{"compound": "As2CeTe4", "space_group": "Pbam, #55", "method": "ML-r2SCAN meta-GGA", "product of bulk resistivity and mean free path (ρ0λ) along the optimal axis [×10⁻¹⁶ Ω m²]": 36}
{"compound": "ZrSiO4 (100) with a LiCl (100) overlayer", "method": "ML-r²SCAN+rVV10", "interface dipole (ID) [eV]": -0.5}
{"compound": "Mn2O18Pd2Sb4V5", "space_group": "P-1, #2", "method": "ML-r²SCAN+U and HSE06", "intensity of the strongest infrared line [km/mol]": 4094}
{"compound": "neodymium sesquisulfide", "space_group": "R-3, #148", "system": "300 K", "method": "ML-r2SCAN meta-GGA", "median group velocity of heat-carrying phonons [km/s]": 2.2}
{"compound": "CoHfMnP2", "space_group": "I-4m2, #119", "method": "ML-r2SCAN meta-GGA", "stiffness matrix element C66 [GPa]": 152}
{"compound": "B7In3La2", "space_group": "P2/m, #10", "method": "ML-r2SCAN meta-GGA", "interband ε2 at 2 eV": 18}
{"compound": "silver niobium oxide", "space_group": "P21/c, #14", "method": "ML-DD-r²SCANH with spin-orbit coupling", "DD-r²SCANH Eg(min. direct) − Eg(fundamental) [eV]": 0.03}
{"compound": "GaO6TaV", "space_group": "P42nm, #102", "method": "ML-r²SCAN+U", "bandgap pressure coefficient αP [meV/GPa]": 0}
{"compound": "Ba3TiS5 (001) with a LaB6 (111) overlayer", "method": "ML-r²SCAN+rVV10", "interface dipole (ID) [eV]": 0.7}
{"compound": "Li2ZrWSe6", "space_group": "R3", "method": "ML-HSE06 hybrid DFT", "net magnetization [Bohr magnetons per atom]": 0.00}
{"compound": "Sc2AgCu2", "space_group": "P4/mbm", "method": "ML-DFT (PBEsol)", "Young modulus [GPa]": 82}
{"compound": "Bi4FLa4O3Se8", "space_group": "I-42m, #121", "method": "ML-r²SCAN+rVV10", "Fermi-surface rms average of vF [×10⁵ m/s]": 7.5}